Approximate values: calculated results with some random noise added.

The predicted energy on the substitutional site in the interior of Ge relative to the main interface site for the GaAs/Ge(001) heterojunction with Be replacing an interfacial Ge atom (at a coverage of 1.55 × 10¹⁴ atoms cm⁻²), using approximate HSE06, is 0.6 eV.
Our approximate r2SCAN estimate of the total energy with the impurity replacing Si in the first atomic layer of Si minus that with it at the main interface site for Tl in place of Ge or Si at the interface of Si0.5Ge0.5 on Si(001) (1.69×10¹⁴ per cm²) (remark: the alloy is an ordered stand-in) is about 0.13 eV.
Next is the fluorine interstitial at the interface between In₀.₂₅Ga₀.₇₅As and the GaAs(001) substrate (at a coverage of 1.56 × 10¹⁴ atoms cm⁻²), where approximate HSE06 puts the energy change on moving from the main interface site to an interstitial site in the interface at 0.0 eV.
The value we adopt for the approximate r2SCAN energy for P-site substitution in the seventh In₀.₅Ga₀.₅P atomic plane with respect to the main interfacial site of Bi replacing P at the interface between In₀.₅Al₀.₅P and the In₀.₅Ga₀.₅P(001) substrate (at a coverage of 1.55 × 10¹⁴ atoms cm⁻²) is -0.03 eV.
For the relative energy (Si site in bulk-like Si₀.₅Ge₀.₅ vs. main interface site) of B substituting for Ge or Si at the interface between Si₀.₅Ge₀.₅ and the Ge(001) substrate (at a coverage of 1.55 × 10¹⁴ atoms cm⁻²) (remark: the alloy is an ordered stand-in), approximate r2SCAN yields 0.12 eV.
System: Si₀.₇₅Ge₀.₂₅ on (001) Si with Be substitution for either Ge or Si at the interface (at a coverage of 1.69 × 10¹⁴ atoms cm⁻²) (remark: the alloy is an ordered stand-in); functional: approximate r2SCAN; relative energy (Ge site in bulk-like Si₀.₇₅Ge₀.₂₅ vs. main interface site): 0.10 eV.
For the substitutional dopant energy in the sixth silicon atomic layer from the interface, referenced to the primary interface site of Ge on (111) Si with N substitution for either Ge or Si at the interface (at a coverage of 1.95 × 10¹⁴ atoms cm⁻²) (remark: another sort of site lies lower), approximate r2SCAN yields about 0.1 eV.
The predicted energy on the Al site in the first atomic layer of In₀.₅Al₀.₅P relative to the main interface site for Be replacing Al, Ga or In at the interface of In₀.₅Al₀.₅P grown on (001) In₀.₅Ga₀.₅P (at a coverage of 1.55 × 10¹⁴ atoms cm⁻²), using approximate r2SCAN, is 0.03 eV.
As for Si₀.₅Ge₀.₅ on (001) Si with P substitution for either Ge or Si at the interface (at a coverage of 1.69 × 10¹⁴ atoms cm⁻²) (remark: the alloy is an ordered stand-in), the total energy with the impurity replacing Si in the first atomic layer of Si minus that with it at the main interface site with approximate r2SCAN comes out at about 0.08 eV.
Our approximate HSE06 estimate of the relative energy (Al site in bulk-like AlAs vs. main interface site) for indium substituted for aluminum or gallium at the interface between AlAs and the GaAs(001) substrate (at a coverage of 1.56 × 10¹⁴ atoms cm⁻²) is -0.02 eV.
For Ge in place of Al or In at the interface of In0.5Al0.5As on InP(001) (1.43×10¹⁴ per cm²), the approximate r2SCAN energy difference ΔE (Al site in the 2nd In₀.₅Al₀.₅As atomic plane minus main interfacial site) is 0.01 eV.
If you need the relative energy for Ga-site substitution in the fourth In₀.₅Ga₀.₅As atomic layer (main interface site = 0) for Si replacing Al, Ga or In at the interface of In₀.₅Al₀.₅As grown on (001) In₀.₅Ga₀.₅As (at a coverage of 1.44 × 10¹⁴ atoms cm⁻²), approximate r2SCAN gives 0.11 eV.
The energy change on moving from the main interface site to an interstitial site in the interface that approximate HSE06 assigns to the fluorine interstitial at the interface between In₀.₂₅Ga₀.₇₅As and the GaAs(001) substrate (at a coverage of 1.56 × 10¹⁴ atoms cm⁻²) is 0.02 eV.
For cadmium substituted for aluminum or gallium at the interface between AlAs and the GaAs(001) substrate (at a coverage of 1.56 × 10¹⁴ atoms cm⁻²), we find the approximate r2SCAN energy on the Al site in the first atomic layer of AlAs relative to the main interface site to be about -0.02 eV.
At the approximate r2SCAN level, the energy difference ΔE (As site in the 2nd AlAs atomic plane minus main interfacial site) for C in place of As at the interface of AlAs on GaAs(001) (1.56×10¹⁴ per cm²) is -0.03 eV.
